Output of a DFT surrogate for known or invented materials:

[an ML model of the study of adsorption in HSE06 (starting from r²SCAN's structures)] TbPt₂In (100) in No. 62: sulfur adsorption energy calculated with the HSE06 hybrid functional = -1.9 eV